Surrogate-model predictions

We ran ML-estimated HSE06 on Al on Hf's site next to S on O's site in HfSiO4 (space group I41/amd) (remark: shallow levels aren't counted) and found that its Ec − ε(−/+) is 5.01 eV.